Surrogate-model predictions

With ML-predicted HSE06, we obtain for the W–Si complex (W<sub>Al</sub>–Si<sub>Al</sub>) in theta-Al<sub>2</sub>O<sub>3</sub> (C2/m, no. 12) (remark: shallow levels aren't counted) a (-/2-) CTL above the VBM of 6.49 eV.

Calculations on the N–F complex (N<sub>i</sub>–F<sub>Si</sub>) in diamond cubic Si (Fd-3m, no. 227) with ML-estimated HSE06 (remark: shallow levels aren't counted) yield a (2+/+) CTL above the VBM of 0.25 eV.

With estimated HSE06, we obtain for the Co–Ga complex (Co<sub>i</sub>–Ga<sub>In</sub>) in c-In<sub>2</sub>O<sub>3</sub> (remark: shallow levels aren't counted) a (2+/+) CTL above the VBM of 2.03 eV.

Calculations on the P–Ca complex (P<sub>Hf</sub>–Ca<sub>Hf</sub>) in monoclinic HfO<sub>2</sub> with ML-estimated HSE06 (remark: shallow levels aren't counted) yield a (2+/+) CTL above the VBM of 0.21 eV.

With estimated HSE06, we obtain for Al on C's site next to Cr on C's site in 4H-SiC (P63mc) (remark: shallow levels aren't counted) a (+/0) CTL above the VBM of 1.69 eV.

Calculations on Al on La's site next to Cd on La's site in hexagonal La2O3 (P-3m1) with estimated HSE06 (remark: shallow levels aren't counted) yield a (+/0) CTL above the VBM of 0.83 eV.